Rough figures, taken from calculations and perturbed at random

{"compound": "theta-Al2O3", "system": "one F atom in place of a host O atom with the O vacancy as its nearest neighbour", "method": "approximate HSE06", "depth of the +3/+1 level below the CBM [eV]": 3.07}